Machine-learning estimates for real and hypothetical materials (not first-principles results)

When La2O3(0001) (P-3m1) deposited on SrTiO3(110) (Pm-3m), fit 2 is calculated with ML-r2SCAN+rVV10, the interface dipole Δ is -0.5 eV.
When BaF2(110) (Fm-3m) deposited on ScAlN2(100) (Pmc21) [wurtzite (11-20)] is calculated with ML-r2SCAN+rVV10, the interface dipole Δ is -2.0 eV.
We ran ML-r2SCAN+rVV10 on InAs(111)A (F-43m) deposited on Sb2Te3(0001) (R-3m) and found that its interface dipole Δ is 0.1 eV.
When TbMg(110) (Pm-3m) deposited on AgCl(110) (Fm-3m) is calculated with ML-r2SCAN+rVV10, the interface dipole Δ is -0.9 eV.
We ran ML-r2SCAN+rVV10 on Ibam SiS2(010) on C2/m Ga2O3(100), fit 2 and found that its interface dipole Δ is -0.4 eV.
We ran ML-r2SCAN+rVV10 on CuAl(001) (C2/m) deposited on Ag2BaS2(0001) (P-3m1) and found that its interface dipole Δ is 0.4 eV.
When NbRh3(100) (Pm-3m) deposited on ScNbO4(010) (P2/c) is calculated with ML-r2SCAN+rVV10, the interface dipole Δ is 0.9 eV.
When FeP2(101) (Pnnm) deposited on CdSe(100) (F-43m) is calculated with ML-r2SCAN+rVV10, the interface dipole Δ is -0.4 eV.
We ran ML-r2SCAN+rVV10 on CaMg2Bi2(0001) (P-3m1) deposited on CaMgC2O6(10-14) (R-3) and found that its interface dipole Δ is 0.7 eV.
When Co(10-11) (P63/mmc) deposited on BaCu2S2(100) (Pnma), fit 2 is calculated with ML-r2SCAN+rVV10, the interface dipole Δ is 0.5 eV.
When GaAs(110) (F-43m) deposited on HfZrO4(001) (P-1) [baddeleyite (001)] is calculated with ML-r2SCAN+rVV10, the interface dipole Δ is 0.3 eV.
We ran ML-r2SCAN+rVV10 on SiS2(010) (Ibam) deposited on AlInN2(110) (Pmc21) [wurtzite (10-10)] and found that its interface dipole Δ is -0.7 eV.
When BeTe(110) (F-43m) deposited on AlGaAs2(100) (P-4m2) [zincblende (110)], fit 4 is calculated with ML-r2SCAN+rVV10, the interface dipole Δ is -0.1 eV.
When Ge2As2Te5(0001) (P-3m1) deposited on YF3(010) (Pnma) is calculated with ML-r2SCAN+rVV10, the interface dipole Δ is -0.1 eV.
We ran ML-r2SCAN+rVV10 on AlInP2(100) (P-4m2) [zincblende (110)] deposited on Sb2Se3(100) (Pnma), fit 2 and found that its interface dipole Δ is 0.6 eV.
When P-3m1 HfS2(0001) on Pnma Sb2S3(100) is calculated with ML-r2SCAN+rVV10, the interface dipole Δ is 0.1 eV.
We ran ML-r2SCAN+rVV10 on BaZnF4(010) (Cmc21) deposited on PbTi3O7(100) (P21/m) and found that its interface dipole Δ is 0.1 eV.
When InGaAs2(100) (P-4m2) [zincblende (110)] deposited on Bi2GeTe4(0001) (R-3m) is calculated with ML-r2SCAN+rVV10, the interface dipole Δ is 0.2 eV.
When BaZrN2(001) (P4/nmm) deposited on CaF2(111) (Fm-3m) is calculated with ML-r2SCAN+rVV10, the interface dipole Δ is -0.1 eV.
When Pnma TiSi(001) on Pnma YF3(010) is calculated with ML-r2SCAN+rVV10, the interface dipole Δ is 0.5 eV.
When Bi2Sn2O7(110) (Fd-3m) deposited on Na2PtO2(001) (Immm) is calculated with ML-r2SCAN+rVV10, the interface dipole Δ is 1.4 eV.
When Pm-3m TaIr3(111) on P42/mbc SeO2(100) is calculated with ML-r2SCAN+rVV10, the interface dipole Δ is -1.0 eV.
We ran ML-r2SCAN+rVV10 on SnNb2O6(100) (C2/c) deposited on BaSnO3(100) (Pm-3m) and found that its interface dipole Δ is 0.1 eV.
We ran ML-r2SCAN+rVV10 on Ni3Sn4(001) (C2/m) deposited on MgAs4(101) (P41212) and found that its interface dipole Δ is 0.0 eV.